Output of a DFT surrogate for materials that may not exist

According to an ML model of the study of a defect (r2SCAN, against HSE06's band edges), Mn on Al's site in Sr2Al2O5 (Ima2) (remark: further charges may be stable) has an E_f(defect) at E_F = (E_V + E_C)/2 for the most favorable chemical potentials of -0.15 eV.
According to an ML model of the study of a defect (r2SCAN+rVV10, against HSE06's band edges), the point defect Li_Sr in Bi2 O1 Sr4 (I4mm, No. 107) (remark: further charges may be stable) has an E_f(defect) at E_F = (E_V + E_C)/2 for the most favorable chemical potentials of 0.28 eV.